Rough figures, taken from calculations and perturbed at random

| compound | space group | case | theory | remark | result |
|---|---|---|---|---|---|
| c-In2O3 | - | defect pair of substitutional N on the O site and interstitial F | approximate hybrid DFT (HSE06) | N_O–F_i can rearrange into a lower defect; F_i can rearrange into a lower defect | pairing energy for (N_{O}-F_{i})′ from N_{O}× + F_{i}′ (energy cost of separating the pair) 0.05 eV |
| low quartz (SiO2) | - | defect pair of substitutional S on the O site and substitutional Zr on the Si site | approximate hybrid DFT (HSE06) | - | pairing energy for (S_{O}-Zr_{Si})′ from S_{O}× + Zr_{Si}′ (energy cost of separating the pair) 0.58 eV |
| monoclinic HfO2 | P21/c, #14 | defect pair of substitutional Zr on the Hf site and an O vacancy defect | approximate hybrid DFT (HSE06) | - | pairing energy for (Zr_{Hf}-Vac_{O})′ from Zr_{Hf}× + Vac_{O}′ (energy cost of separating the pair) 0.12 eV |
| diamond-cubic Ge | Fd-3m, #227 | defect pair of Bi at a substitutional site and P at a substitutional site | approximate hybrid DFT (HSE06) | - | pairing energy for (Bi_{Ge}-P_{Ge})× from Bi_{Ge}• + P_{Ge}• + 2 e⁻ (energy cost of separating the pair) 0.57 eV |
| β-Ga2O3 | C2/m, #12 | defect pair of substitutional Zn on the Ga site and substitutional Zn on the Ga site | approximate hybrid DFT (HSE06) | - | pairing energy for (Zn_{Ga}-Zn_{Ga})× from Zn_{Ga}× + Zn_{Ga}× (energy cost of separating the pair) 1 eV |
| HfZrO4 | Pc | La on Hf's site next to a vacancy of O, an ordered alloy | approximate hybrid DFT (HSE06) | - | pairing energy for neutral defects (energy cost of separating the pair) 4.12 eV |
| hexagonal La2O3 | P-3m1, #164 | defect pair of substitutional Ge on the La site and substitutional Hf on the La site | approximate hybrid DFT (HSE06) | the host may rearrange around Ge_La–Hf_La(0); a level of Hf_La(0) may be missing | pairing energy for neutral defects (energy cost of separating the pair) 2.54 eV |
| diamond cubic Si | Fd-3m | Sb on Si's site next to Sb on Si's site | approximate hybrid DFT (HSE06) | - | pairing energy for Fermi level at the valence band maximum (energy cost of separating the pair) -0.34 eV |
| wurtzite ZnO | - | defect pair of substitutional Sn on the Zn site and an O vacancy defect | approximate hybrid DFT (HSE06) | Sn_Zn–v_O(+4) may not be converged | pairing energy for (Sn_{Zn}-Vac_{O})•••• from Sn_{Zn}•• + Vac_{O}•• (energy cost of separating the pair) -2.17 eV |
| corundum (Al2O3) | - | defect pair of substitutional La on the Al site and interstitial Cu | approximate hybrid DFT (HSE06) | the host may rearrange around La_Al–Cu_i(-1); the host may rearrange around Cu_i(-1) | pairing energy for (La_{Al}-Cu_{i})′ from La_{Al}× + Cu_{i}′ (energy cost of separating the pair) 1.06 eV |
| wurtzite AlN | P63mc, #186 | defect pair of substitutional Sc on the Al site and substitutional Ti on the Al site | approximate hybrid DFT (HSE06) | - | pairing energy for neutral defects (energy cost of separating the pair) 0.31 eV |
| CuAu-I ordered InGaAs2 | - | defect pair of substitutional Si on the In site and a Ga vacancy defect, an ordered alloy | approximate hybrid DFT (HSE06) | Si_In–v_Ga(0) may not be converged; Si_In–v_Ga can rearrange into a lower defect; v_Ga can rearrange into a lower defect | pairing energy for neutral defects (energy cost of separating the pair) 1.15 eV |